La4Hf3Mn8Al3Ir4 (P-31m)
functional: ML-DFT (r2SCAN)
interband ε2 (1 eV): 39.9

Mn₈V₂Ge (C2/m)
functional: ML-DFT (r2SCAN)
interband ε2 (1 eV): 31.4

Mn₄Ga₃Ge₃Pd₂ (P2/m)
functional: ML-DFT (r2SCAN)
interband ε2 (1 eV): 36.3

AuCoTiHf (P4mm)
functional: ML-DFT (r2SCAN)
interband ε2 (1 eV): 32.4

Hf2RuIn (P4/mmm)
functional: ML-DFT (r2SCAN)
interband ε2 (1 eV): 26.8

InIr₂Sb (Pmc2₁)
functional: ML-DFT (r2SCAN)
interband ε2 (1 eV): 25.0

ZnIr₃Rh₄ (C2/m)
functional: ML-DFT (r2SCAN)
interband ε2 (1 eV): 99

GaIrSr₂N (P4/mmm)
functional: ML-r²SCAN+rVV10
interband ε2 (1 eV): 27.2

CdTh4S8 (C2/m)
functional: ML-DFT (r2SCAN)
interband ε2 (1 eV): 1.98

Ni₃MgY₄ (Pmmm)
functional: ML-DFT (r2SCAN)
interband ε2 (1 eV): 22.8

ZnRh₄Ti₅ (P4/mmm)
functional: ML-DFT (r2SCAN)
interband ε2 (1 eV): 32.5

SnAuPdBa (R3m)
functional: ML-DFT (r2SCAN)
interband ε2 (1 eV): 17.1